Estimates, from a fitted model

# ML-estimated band gap [electron-volts]; ML-estimated bulk modulus [GPa]; ML-estimated thermal conductivity [W m⁻¹ K⁻¹]; ML-estimated melting point [K]; ML-estimated Young's modulus [GPa]
Ba₂SrWN₄: 2.30 73 1.89 1732 87
RbNaZnS₂: 3.52 31 1.29 1195 42.3
Cu1.5Ag0.5ZnSnSe4: 0.98 58 1.67 1082 61
Cs₂TiSe₃ (C2/c): 1.61 17 0.65 1102 22.6
Na₀.₂₇K₀.₇₃Ag₂PS₄: 2.91 42 0.439 967 38.5
HfSb₂S₆: 1.56 32 1.63 1102 45.4
RbCd4P3: 1.06 40 1.88 1078 50
MgNb2S5.4Se0.6: 1.06 58 1.97 1372 74
ReGeAl: 0.53 190 10.2 1957 338
KNd₁.₅Sm₀.₅Cl₅: 1.44 27 0.98 986 31.5
TiGeO₄: 3.48 220 4.97 1575 262
Rb₂CdSnGe₂S₇: 2.57 21 0.67 947 31.1
Cd₂InVO₆: 2.86 120 2.95 1427 112
Na₀.₁₃K₀.₈₇Ag₂PS₄: 2.91 42 0.476 969 38.2
K₄BSmO₅ (P2₁/m): 4.25 47 1.26 1289 52
Cs₄Sr₂B₆O₁₃: 5.36 38 1.36 1234 42.4